Output of a DFT surrogate for possibly hypothetical materials:

With ML-r²SCAN, we obtain for intermetallic ErGa2 (space group Imma) a ⟨ε_2^inter⟩ (800–2500 nm) of 30.7. With ML-r²SCAN, we obtain for Hf16Ta7NiO52 (hafnium tantalum nickel oxide) (space group P1) a largest sphere-integrated spin magnetisation of 1.16 Bohr magnetons. Calculations on IrAsTe (space group P213) with ML-r²SCAN yield a zero-point energy of 33.1 meV/atom. Calculations on Al on Ge's site in GeSe (space group R3m) (in the growth that favours it most) with ML-r2SCAN+rVV10 with HSE06 band edges (remark: further charges may be stable) yield an E_form at the VBM (q = +1) of 1.02 eV. Calculations on Cs4Rb2PuUO8 (space group P-1) with ML-HSE06 yield an estimated SOC-corrected minimum direct gap of 2.88 eV. With ML-HSE06, we obtain for Cu2WTe4 (copper tungsten telluride) (space group P32) an electronic part of the polarisability (α_el) of 35.6 Å³ per formula unit. With ML-r²SCAN, we obtain for YNiSi5 (yttrium nickel silicide) (space group P4/mmm) a bare intraband plasma frequency ħω_p of 4.86 eV. With ML-HSE06, we obtain for the (10-1) surface plane of TeSeO (space group P21/m) (from the bulk band edges) an EA of 3.93 eV.